Estimates, from a fitted model

Columns: ML-estimated E_g [eV]; ML-estimated high-frequency permittivity
Fe(WO₄)(OH) | 2.21 4.44
RbMg₀.₄₆Ba₀.₅₄VO₄ | 3.77 3.24
KSc2Nb3Se2S15 | 1.54 6.4
K₃GaSb₂ | 0.95 7.0
Eu₀.₀₅Ca₁.₉₅YGaTe₅ (Cmc2₁) | 1.18 7.7
Ni0.6Cu0.4Cl2 | 2.25 3.86
Al0.01In0.99Sb (F-43m) | 0.21 15.1
Cu₁.₉Ni₀.₁O | 2.39 6.8
Na0.15Li1.85TeS3 | 2.01 6.7
Ho₂HfSe₅ | 0.81 9.3
SrZnAs₂O₇ | 4.52 3.08
Mg₀.₇₆Mn₀.₂₄GeN₂ | 3.20 4.54
ZrAs₀.₁O₁.₉ | 4.29 5.1
ZnIn2Te0.21Se3.79 | 1.79 6.7
KAgGeF₆ | 5.22 1.97
Cs₇TaP₄ | 1.48 5.5